Estimated by a model fitted to DFT

MoS₂ (space group P6₃/mmc), phosphorus interstitial migration, bulk 2H, neutral charge state by estimated DFT (r2SCAN) -> migration barrier 0.86 eV
diamond (C), nickel-chlorine pair (Niᵢ–Cl_C) by ML-hybrid DFT (HSE06) -> binding energy (positive if they attract) (Cl_C(+1) + Ni_i(+1) → Cl_C–Ni_i(+2)) 1.51 eV
GaAs (space group F-43m), Fe migration by the vacancy mechanism, zinc-blende, on Ga's site, paired with a vacancy of Ga, charge -3 by surrogate DFT (r2SCAN) -> migration barrier 1.96 eV
CaF₂ (space group Fm3̄m), calcium-tin pair (Caᵢ–Sn_Ca) by ML-predicted hybrid DFT (HSE06) -> binding energy (positive if they attract) (Sn_Ca(+2) + Ca_i(+2) → Sn_Ca–Ca_i(+4)) -1.19 eV
HfO₂ (space group P2₁/c), tellurium interstitial migration, monoclinic, neutral charge state by ML-estimated DFT (r2SCAN) -> migration barrier 2.09 eV
w-AlN, iodine-hafnium pair (IN–HfAl) by surrogate hybrid DFT (HSE06) -> binding energy (positive if they attract) (between neutral defects) 1.13 eV
Au (space group Fm-3m), S migration by the vacancy mechanism, fcc, on Au's site, paired with a vacancy of Au by ML-predicted DFT (r2SCAN) -> migration barrier 0.5 eV
3C-SiC (space group F-43m), Cu on Si's site next to interstitial N by estimated hybrid DFT (HSE06) -> binding energy (positive if they attract) (Cu_Si(-1) + N_i(0) → Cu_Si–N_i(-1)) 2.12 eV
sapphire (Al₂O₃), yttrium-phosphorus pair (YAl–PO) by surrogate hybrid DFT (HSE06) (remark: shallow levels aren't counted) -> transition level above valence band (+5/+4) 0.86 eV
c-In₂O₃, silicon-sulfur pair (SiIn–SO) by ML-hybrid DFT (HSE06) (remark: shallow levels aren't counted) -> transition level above valence band (+7/+5) 0.43 eV
diamond cubic Si (space group Fd-3m), Ag on Si's site next to Br on Si's site by ML-hybrid DFT (HSE06) (remark: shallow levels aren't counted) -> transition level above valence band (0/-1) 1.1 eV
β-Si₃N₄, yttrium-arsenic pair (YSi–AsSi) by ML-estimated hybrid DFT (HSE06) -> binding energy (positive if they attract) (As_Si(+1) + Y_Si(-1) → As_Si–Y_Si(0)) 0.81 eV
zircon-type HfSiO₄, nickel-phosphorus pair (Niᵢ–P_Si) by ML-hybrid DFT (HSE06) (remark: shallow levels aren't counted) -> transition level above valence band (-1/-3) 6.26 eV
bixbyite Y₂O₃, silicon-copper pair (SiY–CuY) by ML-hybrid DFT (HSE06) (remark: shallow levels aren't counted) -> transition level below conduction band (0/-1) 3.17 eV
cubic InP (space group F4̄3m), iron-oxygen pair (Feᵢ–O_P) by estimated hybrid DFT (HSE06) -> binding energy (positive if they attract) (O_P(+1) + Fe_i(+1) → O_P–Fe_i(+2)) -0.15 eV
Si₂N₂O (space group Cmc2₁), potassium-scandium pair (Kᵢ–Sc_Si) by surrogate hybrid DFT (HSE06) (remark: shallow levels aren't counted) -> transition level above valence band (+1/0) 0.43 eV
BeO (space group P63mc), La migration by the interstitial mechanism, wurtzite, charge +3 by ML-estimated DFT (r2SCAN) -> migration barrier 2.56 eV
HfZrO₄ (space group Pc), arsenic interstitial migration, ordered ferroelectric, 1+ charge state by surrogate DFT (r2SCAN) -> migration barrier 1.26 eV
ZrO₂ (space group P4₂/nmc), palladium interstitial migration, tetragonal, 2+ charge state by ML-predicted hybrid DFT (HSE06) -> migration barrier 2.22 eV
antiferrodistortive SrTiO₃, iron-bromine pair (FeTi–BrO) by ML-hybrid DFT (HSE06) -> binding energy (positive if they attract) (Br_O(+2) + Fe_Ti(+1) → Br_O–Fe_Ti(+3)) 0.26 eV
WSe₂ (space group P6₃/mmc), tin interstitial migration, bulk 2H, 2+ charge state by surrogate DFT (r2SCAN) -> migration barrier 1.59 eV
rutile SnO₂, antimony-carbon pair (SbSn–CSn) by ML-predicted hybrid DFT (HSE06) -> binding energy (positive if they attract) (C_Sn(0) + Sb_Sn(+1) → C_Sn–Sb_Sn(+1)) 0.31 eV
InGaZnO₄ (space group P2/m), vacancy-potassium pair (VO–KIn), an ordered alloy by ML-estimated hybrid DFT (HSE06) (remark: shallow levels aren't counted) -> transition level above valence band (+2/+1) 0.34 eV
TiN (space group Fm3̄m), vacancy-assisted diffusion of substitutional platinum on nitrogen sites, rock-salt by surrogate DFT (r2SCAN) -> migration barrier 3.61 eV